Estimated by a model fitted to DFT

Crystal  Method  Remark  Work of separation [J/m2]
GdFeO3-type SrRuO₃ (010)/orthorhombic CoAsS (010)  ML-predicted r2SCAN+rVV10  this method failed a lab check: work of separation  1.76
rhombohedral Ni₃C (01-12)/cubic BeS (110)  ML-predicted r2SCAN+rVV10  this method failed a lab check: work of separation  1.59
tetragonal NbAs (001)/trigonal SrZn₂P₂ (0001)  ML-predicted r2SCAN+rVV10  this method failed a lab check: work of separation  2.86
Pm-3m FeCo(110) on Pnnm OsP2(101)  ML-predicted r2SCAN+rVV10  this method failed a lab check: work of separation  3.43
ζ-Fe2N-type W₂C (101)/cubic PbS (110)  ML-predicted r2SCAN+rVV10  this method failed a lab check: work of separation  2.06
monoclinic Co₂Al₉ (001)/cubic NaF (100)  ML-predicted r2SCAN+rVV10  this method failed a lab check: work of separation  0.82
I41/a BaMoO4(001) on F-43m SiGe(110)  ML-predicted r2SCAN+rVV10  -  0.9
B2 YbIn (111)/cubic ZrB₁₂ (111)  ML-predicted r2SCAN+rVV10  -  3.63
R-3c Zr3O(0001) on P6/mmm YB2(11-20)  ML-predicted r2SCAN+rVV10  -  3.39
CaCu5-type YCo₅ (11-21)/cubic CdTe (110)  ML-predicted r2SCAN+rVV10  this method failed a lab check: work of separation  1.79
tetragonal Mo₅Si₃ (110)/cubic TbHg (100)  ML-predicted r2SCAN+rVV10  -  3.32
NaCl-type KI (100)/orthorhombic Pb₃O₄ (100)  ML-predicted r2SCAN+rVV10  -  0.36
monoclinic Nb₂Se₃ (10-1)/cubic Ge (110)  ML-predicted r2SCAN+rVV10  this method failed a lab check: work of separation  0.88
film of Mo (110) on CoSi₂ (111)  ML-predicted r2SCAN+rVV10  this method has passed no lab check, and failed one on pairs that react  4.36
cubic LaPd₃ (100)/TiSi₂ (010) [Fddd]  ML-predicted r2SCAN+rVV10  -  3.55
cubic ZrO₂ (110)/tetragonal BiOCl (001)  ML-predicted r2SCAN+rVV10  -  0.37
tetragonal CuMnAs (001)/cubic ZnTe (100)  ML-predicted r2SCAN+rVV10  this method failed a lab check: work of separation  1.4
Cu3Au-type VIr₃ (110)/TaN (10-10) [P-62m]  ML-predicted r2SCAN+rVV10  -  4.94
Pm-3m Ba3SnO(100) on Fd-3m YNi2(100)  ML-predicted r2SCAN+rVV10  -  1.88
hexagonal Cd (0001)/cubic Laves phase LuIr₂ (111)  ML-predicted r2SCAN+rVV10  -  2.64
tetragonal FePt (001)/cubic LaPt₂ (111)  ML-predicted r2SCAN+rVV10  -  3.47
tetragonal Ta₂Se (001)/cubic PbSe (110)  ML-predicted r2SCAN+rVV10  this method failed a lab check: work of separation  0.47
face-centered cubic Pt (100)/cubic LaPb₃ (110)  ML-predicted r2SCAN+rVV10  -  3.42
orthorhombic Cu₂GeTe₃ (101)/face-centered cubic Rh (111)  ML-predicted r2SCAN+rVV10  -  2.45